Estimated by a model fitted to DFT

Im-3m Cr(100)/P63/mmc Ti2GaC(0001) interface / ML-predicted r2SCAN+rVV10 / ideal work of separation 3.2 J/m^2